This document contains no calculations or measurements, only machine-learned estimates of what each named method would give. Some random noise has been added.

Property: work of separation after relaxation; system: NiAl(110) on VSi-terminated V3Si(001) with an amount of oxygen equivalent to 2/3 ML where the two meet (remark: this method has passed no lab check, and failed one on pairs that react); ML-predicted r2SCAN+rVV10 value: 1.47 J/m².
The ML-predicted r²SCAN data give the relaxed separation energy per unit area for B-terminated VB2(0001) covered first with hydrogen at 0.33 monolayer coverage and then with Mg(0001) (remark: not checked against measurements) as about 2.20 J/m².
At the ML-predicted r2SCAN+rVV10 level, the relaxed interfacial work of separation for the Pt(111)/Ta3N5(110) junction incorporating 0.94 ML of boron (remark: this method failed its lab check) is 2.26 J/m².
For an interface holding sulfur at a coverage of 0.31 ML between Au(001) and CaWO4(001) (remark: not checked against measurements), the ML-predicted r²SCAN relaxed adhesion energy (work per area to split the interface, minimized over which surface keeps the impurity) is 0.0 J/m².
